Estimated by a model fitted to DFT

| formula | symmetry | case | theory | remark | result |
|---|---|---|---|---|---|
| GaAs | F-43m | Re migration by the vacancy mechanism, zinc-blende, on Ga's site, paired with a vacancy of Ga, charge -4 | ML-estimated HSE06 hybrid DFT | - | migration barrier 2.22 eV |
| h-boron nitride | #194 | interstitial lithium atom complexed with substitutional oxygen on the nitrogen site | estimated HSE06 hybrid DFT | shallow levels aren't counted | (0/-) defect level above the top of the valence band 5.52 eV |
| 4H-silicon carbide | #186 | interstitial vanadium atom complexed with a vacant silicon site | ML-estimated HSE06 hybrid DFT | - | E_bind (energy cost of separating the pair) for neutral pair from neutral constituents 5.83 eV |
| monoclinic zirconia | #14 | substitutional silicon on the zirconium site complexed with substitutional molybdenum on the zirconium site | ML-predicted HSE06 hybrid DFT | - | E_bind (energy cost of separating the pair) for Mo_Zr[2+] + Si_Zr[+] → (Mo_Zr–Si_Zr)[3+] 0.18 eV |
| c-silicon | - | indium at a substitutional site complexed with beryllium at a substitutional site | ML-HSE06 hybrid DFT | - | E_bind (energy cost of separating the pair) for Be_Si[2-] + In_Si[0] → (Be_Si–In_Si)[2-] 0.43 eV |
| A-lanthanum oxide | - | substitutional phosphorus on the oxygen site complexed with substitutional germanium on the lanthanum site | ML-HSE06 hybrid DFT | - | E_bind (energy cost of separating the pair) for Ge_La[+] + P_O[7+] → (Ge_La–P_O)[8+] 0.58 eV |
| Si3N4 | P63/m | S migration by the interstitial mechanism, β-phase, charge +2 | ML-r2SCAN meta-GGA | - | migration barrier 0.59 eV |
| HfZrO4 (HZO) | #7 | substitutional copper on the hafnium site complexed with substitutional carbon on the hafnium site, ordered alloy structure | ML-HSE06 hybrid DFT | shallow levels aren't counted | (-/2-) defect level below the bottom of the conduction band 3.64 eV |
| MgO (magnesium oxide) | #225 | interstitial manganese atom complexed with an interstitial hydrogen atom | ML-HSE06 hybrid DFT | shallow levels aren't counted | (+/0) defect level above the top of the valence band 4.39 eV |
| baddeleyite-type hafnium oxide | - | interstitial lithium atom complexed with an interstitial fluorine atom | ML-HSE06 hybrid DFT | - | E_bind (energy cost of separating the pair) for F_i[-] + Li_i[-] → (F_i–Li_i)[2-] 0.16 eV |
| wurtzite gallium nitride | - | substitutional oxygen on the nitrogen site complexed with substitutional silver on the gallium site | ML-HSE06 hybrid DFT | - | E_bind (energy cost of separating the pair) for Ag_Ga[0] + O_N[+] → (Ag_Ga–O_N)[+] 0.6 eV |
| sinoite (disilicon dinitride oxide) | - | substitutional manganese on the silicon site complexed with substitutional silver on the silicon site | ML-predicted HSE06 hybrid DFT | shallow levels aren't counted | (0/-) defect level above the top of the valence band 1.64 eV |
| 2H-WSe2 | P63/mmc | Nb on W's site next to Sn on W's site | estimated HSE06 hybrid DFT | shallow levels aren't counted | (2-/3-) defect level above the top of the valence band 1.13 eV |
| α-tin monoxide | #129 | substitutional zirconium on the tin site complexed with substitutional carbon on the oxygen site | surrogate HSE06 hybrid DFT | shallow levels aren't counted | (4+/0) defect level above the top of the valence band 0.24 eV |
| θ-alumina | - | interstitial hydrogen atom complexed with substitutional tin on the aluminum site | surrogate HSE06 hybrid DFT | - | E_bind (energy cost of separating the pair) for p-type limit, EF = Ev -0.55 eV |
| rutile germanium dioxide | #136 | palladium diffusing interstitially, neutral | estimated r2SCAN meta-GGA | - | migration barrier 0.43 eV |